Machine-learning estimates, not calculations

At the ML-predicted r2SCAN level, migration of interstitial Nb in ZrO2 (P21/c) (monoclinic, charge +3) shows a long-range migration barrier of 2.33 eV.
At the ML-estimated HSE06 level, Ti on Hf's site next to W on Hf's site in m-HfO2 (remark: shallow levels aren't counted) shows a transition level above valence band (-2/-3) of 5.55 eV.
According to surrogate HSE06, a Ga atom occupying a C site beside substitutional C on the Si sublattice in 4H-SiC (remark: shallow levels aren't counted) has a transition level above valence band (+2/+1) of 0.27 eV.
At the estimated HSE06 level, Sn on Al's site next to a vacancy of Al in theta-Al2O3 shows a charge-conserving binding energy for Sn_Al(+1) + v_Al(-1) → Sn_Al–v_Al(0) of 0.67 eV.